{"formula": "Cr-Ni-Ga compound Cr₂Ni₉Ga", "sg": "P1̄, no. 2", "xc": "ML-r²SCAN", "predicted electronic band gap [eV]": 0.0}